Ni3VNb2P6 (No. 65) by ML-r2SCAN -> electrical resistivity at 300 K 46 micro-ohm cm
InTh2 (No. 140) by ML-PBEsol+SOC -> electrical resistivity at 300 K 49 micro-ohm cm
Ir2Os4Zr3Sc3 (No. 123) by ML-r2SCAN -> electrical resistivity at 300 K 3.4 micro-ohm cm
PtNiY (No. 63) by ML-r2SCAN -> electrical resistivity at 300 K 21 micro-ohm cm
BaMgIn2 (Cmcm) by ML-r2SCAN -> electrical resistivity at 300 K 43 micro-ohm cm
Mg2Rh (Pbam) by ML-PBEsol -> electrical resistivity at 300 K 12 micro-ohm cm
Pt6Ni2CaSr3 (No. 63) by ML-PBEsol -> electrical resistivity at 300 K 34 micro-ohm cm
Sn4AgCu3Sr2 (No. 115) by ML-r2SCAN -> electrical resistivity at 300 K 16 micro-ohm cm
InNi2Sr2 (No. 15) by ML-r2SCAN -> electrical resistivity at 300 K 43 micro-ohm cm
Ca10Si10O (No. 71) by ML-r2SCAN -> electrical resistivity at 300 K 197 micro-ohm cm
Hf5As4Se (No. 71) by ML-r2SCAN -> electrical resistivity at 300 K 36 micro-ohm cm
Ti3CSe3 (No. 11) by ML-r2SCAN -> electrical resistivity at 300 K 87 micro-ohm cm
PtNb5Ta2 (No. 139) by ML-PBEsol -> electrical resistivity at 300 K 17 micro-ohm cm
TbGaCo4Ni6 (F-43m) by ML-r2SCAN -> electrical resistivity at 300 K 28 micro-ohm cm
FeSb2O6 (No. 136) by ML-PBEsol -> electrical resistivity at 300 K 37 micro-ohm cm
Mg2TiN2Ag (No. 164) by ML-r2SCAN -> electrical resistivity at 300 K 23 micro-ohm cm
AgS2 (No. 58) by ML-r2SCAN -> electrical resistivity at 300 K 24 micro-ohm cm
SbGa2 (P6/mmm) by ML-r2SCAN -> electrical resistivity at 300 K 14 micro-ohm cm
YTiSi (Pnma) by ML-r2SCAN -> electrical resistivity at 300 K 111 micro-ohm cm
Ag2CuPt3 (No. 164) by ML-r2SCAN -> electrical resistivity at 300 K 3.8 micro-ohm cm
AlZr3C (No. 63) by ML-r2SCAN -> electrical resistivity at 300 K 37 micro-ohm cm
In5Y3 (No. 63) by ML-r2SCAN -> electrical resistivity at 300 K 45 micro-ohm cm
HgBiAs3Pd (No. 12) by ML-r2SCAN -> electrical resistivity at 300 K 55 micro-ohm cm
BaAg2Ge2 (I4/mmm) by ML-r2SCAN -> electrical resistivity at 300 K 17 micro-ohm cm